A fitted model's guesses for possibly hypothetical materials.

formula	space group	system	theory	result
orthorhombic O3PTl2	Pbca	at 300 K	ML-r2SCAN	lattice contribution to thermal conductivity in the isotopically pure limit 0.47 W/m-K
triclinic Ge2RbSe5Te3Tl	P-1	temperature: 300	ML-r²SCAN+rVV10	κ_L (avg., isotopically pure, 300 K, r2SCAN-BTE) 0.279 W/m-K
BaSnTeO6	P-31c	at 300 K	ML-r2SCAN	lattice contribution to thermal conductivity in the isotopically pure limit 6.3 W/m-K
Ca3SeO6	P21/c	at 300 K	ML-r2SCAN	lattice contribution to thermal conductivity in the isotopically pure limit 3.6 W/m-K
orthorhombic InMn2PS2	Pca2_1	temperature: 300	ML-r²SCAN+rVV10	κ_L (avg., isotopically pure, 300 K, r2SCAN-BTE) 4.5 W/m-K
monoclinic Ge2O7Sc2	C2/m	-	ML-r2SCAN	κ_L (avg., isotopically pure, 300 K, r2SCAN-BTE) 6.9 W/m-K
orthorhombic AlInMgS4	Imma	-	ML-r²SCAN+rVV10	κ_L (avg., isotopically pure, 300 K, r2SCAN-BTE) 7.8 W/m-K
CaMg2AsP	P-421m	-	ML-r2SCAN	κ_L (avg., isotopically pure, 300 K, r2SCAN-BTE) 5.7 W/m-K